Estimates, from a fitted model

# ML-estimated lattice constant a [ångströms]; ML-estimated atomic volume Ω [Å³]
ErInPt2 (Fm-3m, no. 225) | 5.711 19.3
Tl2SCl6 (P4/mnc, no. 128) | 8.79 27
La2Ni2Br (P-6m2, no. 187) | 4.237 24
VAl(CN)4 (P-43m) | 6.62 17.3
Co8.33Fe0.67S8 (Fm-3m, no. 225) | 7.82 14.2
Al0.02P1.98O3 (R-3c, no. 167) | 10.89 15.8
SmAg3As2 (P-3m1, no. 164) | 4.881 20
HoS4Co3O12 (Im-3, no. 204) | 9.70 12.9
KLuO2 (R-3m, no. 166) | 3.378 15.3
Ba3TbTe2O9 (P63/mmc) | 6.83 16.9
EuSiGd2 (P63/mmc, no. 194) | 4.762 29
Cu3Sb0.5Sn0.5S4 (I-42m) | 6.104 19.5
BiCo3 (I-4) | 5.025 14.1
Gd2Si4Ga6Au (R-3m, no. 166) | 4.193 19.6
Fe2Zn2SiO7 (P-421m, no. 113) | 7.26 10.9
Sc0.98Y0.02CuBa0.05O2 (R-3m) | 3.429 13.1
Ni0.9Al2.1O4 (Fd-3m) | 7.94 9.3
K3GdPb2O7 (P63/mcm, no. 193) | 7.77 16.9
MgEr2Pd2 (P4/mbm, no. 127) | 7.68 21
YMn2Ni10 (I4/mmm) | 5.890 12.6
Li(AlRh)2 (P4/mbm, no. 127) | 4.709 13.6
LuDy(AsO4)2 (I41/amd) | 7.15 13.0
Sb4Ni (R-3m, no. 166) | 7.12 24
FeB4Ir4 (P42/n, no. 86) | 7.16 10.6
La8C4I9N7 (P3m1, no. 156) | 5.570 27
Sr2Mn3Cu9As7 (P-6, no. 174) | 9.32 16.7
Nd5Mg5Al12Si6Pd4 (P4/mmm, no. 123) | 4.422 19.2
Ta10V6O (P-31m, no. 162) | 7.40 15.9
Hf3Pt4 (R-3, no. 148) | 10.72 17.6
Co1.9Cr0.1FeGe (Fm-3m, no. 225) | 5.890 11.8
Ba1.8Sr1.2P2O8 (R-3m, no. 166) | 5.655 13.9
Rb3Co2F9 (P-62c, no. 190) | 6.73 16.0